Machine-learning estimates, not calculations

The first-neighbour pair formed by substitutional Hf on the Ti site and one Si atom in place of a host O atom in anatase TiO2 [I41/amd] was studied in estimated HSE06, where its stabilization energy of the pair in Hf_Ti(0) + Si_O(+4) → Hf_Ti–Si_O(+4) equals -0.02 eV.